## Sr3Co2O6 (R-3c, No. 167)
ML-GW (G0W0@HSE06) results
predicted band gap: 2.7 eV